Surrogate-model predictions

Crystal, Functional, Remark, Result
trigonal La₂O₃(0001)/rock-salt TmN(100), ML-r2SCAN+rVV10, -, work of separation per unit area 1.1 J m-2
orthorhombic Nb₂C(100)/orthorhombic Hf₃AlN(001), ML-r2SCAN+rVV10, -, work of separation per unit area 3.27 J m-2
Al(111) on Ni2Si(210) (Co2Si structure), ML-r2SCAN+rVV10, "this method has passed no lab check, and failed one on pairs that react", interface separation energy 2.98 J m-2
fcc Pb(100)/CsCl-type TbZn(110), ML-r2SCAN+rVV10, -, work of separation per unit area 1.6 J m-2
cubic SrMg(100)/tetragonal Cu₂ZnSiTe₄(001), ML-r2SCAN+rVV10, this method failed a lab check: work of separation, work of separation per unit area 1.88 J m-2
hexagonal Dy(10-10)/cubic KMgF₃(100), ML-r2SCAN+rVV10, this method failed a lab check: work of separation, work of separation per unit area 0.88 J m-2
CsCl-type YbPd(111)/hexagonal NbAu₂(10-10), ML-r2SCAN+rVV10, -, work of separation per unit area 3.2 J m-2
fcc Pb(111)/rhombohedral Sb(0001), ML-r2SCAN+rVV10, -, work of separation per unit area 0.54 J m-2
C15 LuIr₂(111)/rhombohedral NaNO₃(0001), ML-r2SCAN+rVV10, this method failed a lab check: work of separation, work of separation per unit area 2.07 J m-2
orthorhombic PdSi(111)/A-type Nd₂O₃(0001), ML-r2SCAN+rVV10, this method failed a lab check: work of separation, work of separation per unit area 1.25 J m-2
Fd-3m PrMg2(110) on C2/m CuAl(11-2), ML-r2SCAN+rVV10, -, work of separation per unit area 2.76 J m-2
monoclinic CoGe(001)/MAX-phase Ti₂AlN(0001), ML-r2SCAN+rVV10, -, work of separation per unit area 4.56 J m-2